Output of a DFT surrogate:

Compound; Space group; Theory; Result
Y-Fe-Sn compound Y2FeSn8; P4/mmm; ML-DFT (r2SCAN); lowest Drude plasma frequency 2.77 eV
RbKHg2As2; P-3m1; ML-r2SCAN+rVV10; DOS(E_F) 0.0203 per eV per atom
Y-Rh-Sn compound Y6RhSn5; Cmmm; ML-DFT (r2SCAN); interband imaginary permittivity ε″ at 1.5 eV 22.7
Ca7LaTa3Cd14O30; P4/mmm; ML-DFT (r2SCAN); hole-polaron mass m_pol 2.66 mₑ